Within ML-r2SCAN meta-GGA, Nb3WC3N (space group Pm-3m) is found to have an average volume per atom of 11.0 Å3/atom.